Machine-learning estimates, not calculations

{"formula": "NdCd(100) (Pm-3m) on a TiAl(001) (P4/mmm) substrate", "xc": "ML-estimated r2SCAN+rVV10", "W_sep [J/m^2]": 2.8}
{"formula": "BaTiO3(110) (P4mm) on a MgWO4(010) (P2/c) substrate", "xc": "ML-estimated r2SCAN+rVV10", "W_sep [J/m^2]": 0.9}
{"formula": "AlNbO4(001) (C2/m) on a RbNdO2(0001) (R-3m) substrate", "xc": "ML-estimated r2SCAN+rVV10", "W_sep [J/m^2]": 0.5}
{"formula": "RbAu(110) (Pm-3m) on a HfO2(100) (P42/nmc) substrate", "xc": "ML-estimated r2SCAN+rVV10", "W_sep [J/m^2]": 0.7}